# Values estimated by a neural network for real and hypothetical materials (not simulated directly)

| Crystal | Space group | Functional | Remark | Highest optical phonon frequency at Γ [1/cm] |
|---|---|---|---|---|
| monoclinic ZnYRbF6 | #11 | ML-DFT-r2SCAN | without LO-TO splitting | 507 |
| monoclinic CoSeO3·H2O | #14 | ML-r2SCAN+U | without LO-TO splitting | 3617 |
| double perovskite TaInBa2O6 | - | ML-DFT-r2SCAN | without LO-TO splitting | 825 |
| monoclinic FeCo2Se4 | #12 | ML-DFT-r2SCAN | without LO-TO splitting | 258 |
| trigonal WSiSe3S | #156 | ML-r2SCAN+rVV10 | without LO-TO splitting | 514 |
| orthorhombic AlCoCl5 | #63 | ML-r2SCAN+U | without LO-TO splitting | 503 |
| orthorhombic Tl2TiCaO4 | #62 | ML-r2SCANh | without LO-TO splitting | 815 |
| orthorhombic Al2Ca3As4 | #43 | ML-r2SCAN+rVV10 | without LO-TO splitting | 377 |
| Sr2Mn3O8 | C2/m | ML-r2SCAN+U | without LO-TO splitting | 669 |
| SrCa5S6 | C2 | ML-r2SCAN+rVV10 | without LO-TO splitting | 293 |
| Tb3Au3P4 | I-43d | ML-r2SCAN+rVV10 | without LO-TO splitting | 302 |
| monoclinic Ga2Nb3Ta3 | #10 | ML-DFT-r2SCAN | without LO-TO splitting | 252 |
| CaRuO3 | Cmcm | ML-DFT-r2SCAN | without LO-TO splitting | 683 |
| tetragonal Zr6Hf2Ca3Ge14O47 | #115 | ML-DFT-r2SCAN | without LO-TO splitting | 878 |
| orthorhombic Au3Ca8As2 | #65 | ML-DFT-r2SCAN | without LO-TO splitting | 220 |
| orthorhombic Sr4TeS3 | #65 | ML-r2SCAN+rVV10 | without LO-TO splitting | 236 |
| W2SeS3 | P-6m2 | ML-DFT-r2SCAN | without LO-TO splitting | 446 |
| monoclinic NaKRb2I4 | #10 | ML-r2SCAN+rVV10 | without LO-TO splitting | 138 |
| Ba2Sb2O5 | Pnma | ML-DFT-r2SCAN | without LO-TO splitting | 726 |
| tetragonal Hg3Zn2Mg13Se18 | #119 | ML-DFT-r2SCAN | without LO-TO splitting | 332 |
| LaGdCuTiO6 | P1 | ML-r2SCAN+U | without LO-TO splitting | 732 |
| cubic Co3P2O8 | #198 | ML-DFT-r2SCAN | without LO-TO splitting | 1143 |
| orthorhombic NiTe2RuSe2 | #47 | ML-r2SCAN+rVV10 | without LO-TO splitting | 259 |
| monoclinic SnMgNaKSe4 | #15 | ML-r2SCAN+rVV10 | without LO-TO splitting | 299 |